Properties predicted by machine learning for possibly hypothetical materials (not simulated directly)

1. In0.75Al0.1875Ga0.0625As/AlSb heterostructure, (001) orientation, at the in-plane lattice constant of GaSb: ML-HSE06 + spin-orbit coupling (remark: this method failed a lab check) electron barrier from the first layer into the second 1.18 eV
2. Cs3Ag3Bi2 (C2/m): ML-r2SCAN mean electron mass 0.39 m_e
3. amorphous Si71Te29 oxynitride with 17% N: ML-r2SCAN+rVV10 (remark: a learned potential made the glass) formation energy -2.17 eV/atom
4. Cr3C(010) (Pnma)/TaBO4(110) (I41/amd) Schottky contact: ML-r2SCAN+rVV10 with HSE06 band edges (remark: this method failed a lab check) electron barrier 1.05 eV
5. YNi8P2 (C2/m), (001) surface: ML-r2SCAN work function 3.92 eV
6. a-Ga–As–Se (2 at.% Ga, 29 at.% As and 69 at.% Se): ML-r2SCAN+rVV10 (remark: a learned potential made the glass) density 4.39 g/cm³
7. ordered Si0.875Ge0.125 (P-43m), at 300 K: ML-r2SCAN isotopically pure lattice thermal conductivity 70 W/(m K)
8. Nb2CS2 contact to monolayer h-BN: ML-r2SCAN+rVV10 with HSE06 band edges (remark: this method failed a lab check) electron barrier 3.98 eV
9. I6LiTi2 (P-1): ML-r2SCAN+U+rVV10 and HSE06 static permittivity 8.4
10. WO2 (P63/mmc), O on W's site: ML-r2SCAN+rVV10 with HSE06 band edges (remark: further charges may be stable) transition level above valence band (0/-1) 1.13 eV
11. CuInS4Si (I-4), substitutional bismuth on the silicon site (Bi_Si), in the growth that favours it most: ML-r2SCAN with HSE06 band edges (remark: further charges may be stable) formation energy with Fermi level in mid gap 1.56 eV
12. CaO6Pb2Sr (Pmc21): ML-r2SCAN shear modulus 57 GPa